Machine-learning estimates for real and hypothetical materials (not calculations).

Calculations on crystalline PtN on amorphous HfO2 with 7 O/nm² between them with ML-r²SCAN (remark: a learned potential made the glass; this method failed a lab check) yield an effective work function of 5.73 eV.